Surrogate-model predictions

rhombohedral MoS2 (0001)/MgSiN2 (010) interface
functional: surrogate r2SCAN+rVV10
work of separation: 0.4 J/m²